amorphous Si47Ti30Zr16Bi7 oxide by ML-r2SCAN+rVV10 (remark: a learned potential made the glass) → Young's modulus (Y) 77 GPa
GaAgGeSe glass (atomic ratio Ga:Ag:Ge:Se = 22:21:26:31) by ML-r2SCAN+rVV10 (remark: a learned potential made the glass) → Young's modulus (Y) 50 GPa
SnGeTe glass (atomic ratio Sn:Ge:Te = 38:16:46) by ML-r2SCAN+rVV10 (remark: a learned potential made the glass) → Young's modulus (Y) 28 GPa
amorphous Zr41In16Se43 by ML-r2SCAN+rVV10 (remark: a learned potential made the glass) → Young's modulus (Y) 62 GPa